Machine-learning estimates for real and hypothetical materials

melt-quenched amorphous silicon tantalum oxynitride (Ta/(Si+Ta) = 0.35, N/(N+O) = 0.16)
functional: ML-r²SCAN
remark: a learned potential made the glass
static relative permittivity: 8.0

melt-quenched amorphous Ta0.59Si0.38Al0.03O2.28
functional: ML-r²SCAN
remark: a learned potential made the glass
static relative permittivity: 10.3

melt-quenched amorphous Hf0.55La0.41Sc0.04O1.78
functional: ML-r²SCAN
remark: a learned potential made the glass
static relative permittivity: 21.8

amorphous Hf55La26Zr19 oxide
functional: ML-r²SCAN
remark: a learned potential made the glass
static relative permittivity: 21.7

amorphous As97La3 oxide
functional: ML-r²SCAN
remark: a learned potential made the glass
static relative permittivity: 9.2

melt-quenched amorphous Bi0.63Ti0.19Hf0.12La0.06O1.66
functional: ML-r²SCAN
remark: a learned potential made the glass
static relative permittivity: 26.5

melt-quenched amorphous zirconium hafnium silicon oxynitride (Hf/(Zr+Hf+Si) = 0.47, Si/(Zr+Hf+Si) = 0.04, N/(N+O) = 0.5)
functional: ML-r²SCAN
remark: a learned potential made the glass
static relative permittivity: 26.7

melt-quenched amorphous Bi0.49Al0.3B0.21O1.5
functional: ML-r²SCAN
remark: a learned potential made the glass
static relative permittivity: 16.2

melt-quenched amorphous Sn0.74Zr0.1Zn0.09W0.07O1.98
functional: ML-r²SCAN
remark: a learned potential made the glass
static relative permittivity: 15.4

melt-quenched amorphous Ge0.08Sb0.33Se0.5S0.09
functional: ML-r²SCAN
remark: a learned potential made the glass
static relative permittivity: 20.5

amorphous Ge33Te44Se23
functional: ML-r²SCAN
remark: a learned potential made the glass
static relative permittivity: 18.7

La32.1Si6.6O61.3 glass
functional: ML-r²SCAN
remark: a learned potential made the glass
static relative permittivity: 22.9

melt-quenched amorphous Sn0.59Si0.21Zr0.11In0.09O1.96
functional: ML-r²SCAN
remark: a learned potential made the glass
static relative permittivity: 13.0

amorphous Hf79Lu21 oxynitride with 5% N
functional: ML-r²SCAN
remark: a learned potential made the glass
static relative permittivity: 18.9

amorphous Ge46Sn5Se49
functional: ML-r²SCAN
remark: a learned potential made the glass
static relative permittivity: 23.6

amorphous Al46B32Si22 oxide
functional: ML-r²SCAN
remark: a learned potential made the glass
static relative permittivity: 5.43

amorphous Sb31Ge20S21Se28
functional: ML-r²SCAN
remark: a learned potential made the glass
static relative permittivity: 20.1

amorphous Zn45As30Si25 oxide
functional: ML-r²SCAN
remark: a learned potential made the glass
static relative permittivity: 8.6

amorphous Ta40W38Ge22 oxide
functional: ML-r²SCAN
remark: a learned potential made the glass
static relative permittivity: 11.7

melt-quenched amorphous silicon boron oxynitride (B/(Si+B) = 0.29, N/(N+O) = 0.22)
functional: ML-r²SCAN
remark: a learned potential made the glass
static relative permittivity: 4.35

melt-quenched amorphous Si0.08Te0.05Se0.87
functional: ML-r²SCAN
remark: a learned potential made the glass
static relative permittivity: 8.5

amorphous Hf78Lu22 oxide
functional: ML-r²SCAN
remark: a learned potential made the glass
static relative permittivity: 18.1

melt-quenched amorphous Y0.78Si0.22O1.61
functional: ML-r²SCAN
remark: a learned potential made the glass
static relative permittivity: 15.4

melt-quenched amorphous In0.51Te0.41S0.08
functional: ML-r²SCAN
remark: a learned potential made the glass
static relative permittivity: 24.5

melt-quenched amorphous Ta0.53Sr0.47O1.8
functional: ML-r²SCAN
remark: a learned potential made the glass
static relative permittivity: 14.3

amorphous Al72Co16Sc12 oxide
functional: ML-r²SCAN
remark: a learned potential made the glass
static relative permittivity: 10.5

melt-quenched amorphous Si0.43Se0.28S0.29
functional: ML-r²SCAN
remark: a learned potential made the glass
static relative permittivity: 6.31

amorphous Te32Ge26Se42
functional: ML-r²SCAN
remark: a learned potential made the glass
static relative permittivity: 13.8

amorphous Sn75Si6Se19
functional: ML-r²SCAN
remark: a learned potential made the glass
static relative permittivity: 27.6

melt-quenched amorphous Sn0.41Nb0.28Se0.31
functional: ML-r²SCAN
remark: a learned potential made the glass
static relative permittivity: 25.0

melt-quenched amorphous Zn0.52Ge0.4Sn0.08O1.48
functional: ML-r²SCAN
remark: a learned potential made the glass
static relative permittivity: 11.1

melt-quenched amorphous Sn0.07Si0.11Sb0.82
functional: ML-r²SCAN
remark: a learned potential made the glass
static relative permittivity: 32.0